Estimates, from a fitted model

# ML-estimated C13 [gigapascals]; ML-estimated thermal conductivity k [W/(cm K)]; ML-estimated elastic modulus [GPa]; ML-estimated temperature of fusion [K]
dysprosium oxide fluoride: 90 0.051 188 2429
HfBi3: 46 0.095 56 1044
V0.08Se0.92O2: 12 0.0208 41.6 677
DyMnAl3: 46 0.074 163 1531
MgAu2: 100 1.29 75 1314
AsRhS4: 29 0.074 62 967
KNiBr3: 10 0.0101 23.0 907
Cr0.6S1.4O3: 27 0.0382 61 868